crystal & symmetry & system & method & EA [eV] \\
\hline
C28H22FeN8Rh6 (010) & P-1, no. 2 & from the bulk band edges & ML-HSE & 2.66 \\
ZnIrF6 & Ibam & (121) surface, from the bulk band edges & ML-HSE & 6.96 \\
Zn3WN4 & Pmn21 & (010) surface, from the bulk band edges & ML-HSE & 2.45 \\
Fr3O4Ta (100) & I-43m, no. 217 & from the bulk band edges & ML-r²SCAN & 0.57 \\
Ba2H6MgO16P4 (011) & P2_1/c, no. 14 & from the bulk band edges & ML-HSE & 0.18 \\
Ge2IO8Y3 (100) & C2/c, no. 15 & from the bulk band edges & ML-r²SCAN & 2.86 \\
Ba3As4O & P21/c & (010) surface, from the bulk band edges & ML-HSE & 2.09 \\
RaAl2Si2O8 & C2/c & (11-1) surface, from the bulk band edges & ML-r²SCAN & 1.83 \\